These calculated values have been blurred a little, so none is exact

| crystal | space group | case | functional | remark | result |
|---|---|---|---|---|---|
| tetragonal SrTiO3 | I4/mcm | vacancy of Sr next to a vacancy of Sr | approximate HSE06 | sensitive to the host's soft mode; the perfect host can distort, which the reference lacks; the host may rearrange around v_Sr–v_Sr(0); the host may rearrange around v_Sr(0) | pair binding energy for neutral defects (energy released on pairing) 0.42 eV |
| monoclinic hafnium oxide | P2<sub>1</sub>/c | Si-F pair (Si<sub>Hf</sub>–F<sub>i</sub>) | approximate HSE06 | the host may rearrange around Si_Hf–F_i(0); Si_Hf–F_i can rearrange into a lower defect; the host may rearrange around F_i(0); F_i can rearrange into a lower defect | pair binding energy for Si<sub>Hf</sub>[0] + F<sub>i</sub>[0] -> (Si<sub>Hf</sub>-F<sub>i</sub>)[0] (energy released on pairing) 1.04 eV |